Q: What does ML-HSE06+SOC give for a Zn<sub>0.8125</sub>Mg<sub>0.1875</sub>O/Ga<sub>0.5625</sub>Al<sub>0.4375</sub>N heterostructure (substrate: Al<sub>0.75</sub>Ga<sub>0.25</sub>N(0001)) (remark: this method failed a lab check)?
A: The valence-band edge of Mg<sub>0.1875</sub>Zn<sub>0.8125</sub>O above that of Al<sub>0.4375</sub>Ga<sub>0.5625</sub>N is 0.31 eV.